{"compound": "F2H11N2OSbSi13", "space_group": "P-1", "method": "ML-r²SCAN+rVV10 shifted to the HSE06 gap", "limiting efficiency of a 0.5-micrometre-thick solar cell based on the direct absorption spectrum [%]": 9.3}
{"compound": "BaBr4K2", "space_group": "Pbam", "method": "ML-HSE06", "estimated minimum direct energy gap [eV]": 5.56}
{"compound": "ordered Ba2Al0.5Ga1.5Pt", "space_group": "Pmma", "method": "ML-r2SCAN", "ε″(633 nm)": 15.4}
{"compound": "Ba2Ge5N8", "space_group": "Pmn21", "method": "ML-r2SCAN", "estimated minimum direct band gap with spin-orbit coupling [eV]": 2.64}
{"compound": "Al5Gd3O12", "space_group": "P42/m", "method": "ML-r2SCAN", "polaronic binding energy of a hole [meV]": 364}
{"compound": "Ag2BaNiO8V2", "space_group": "P-3", "method": "ML-r²SCAN+U", "electron density-of-states effective mass [m_e]": 8.5}
{"compound": "LaHo3Mg3Be9Sb12", "space_group": "P63/m", "method": "ML-HSE06", "remark": "4f levels left out", "estimated minimum direct energy gap [eV]": 0.67}
{"compound": "Ba2CsCuO2", "space_group": "Pnma", "method": "ML-r2SCAN", "vibrational free energy F_vib at T = 100 K [meV per atom]": 19.0}
{"compound": "AgCuMoO4", "space_group": "Imma", "method": "ML-r²SCAN+U", "estimated fundamental gap including spin–orbit effects [eV]": 1.43}
{"compound": "GeSc2Zn3", "space_group": "Pmc21", "method": "ML-r2SCAN", "σ_abs/V for a small spherical nanoparticle in water at λ = 400–700 nm [μm²/μm³]": 14.3}
{"compound": "alphaII-O5PV", "method": "ML-r²SCAN+rVV10", "width of the largest phonon bandgap [cm-1]": 219}
{"compound": "C14H13ClO7", "space_group": "P21", "method": "ML-HSE06", "estimated fundamental gap including spin–orbit effects [eV]": 3.95}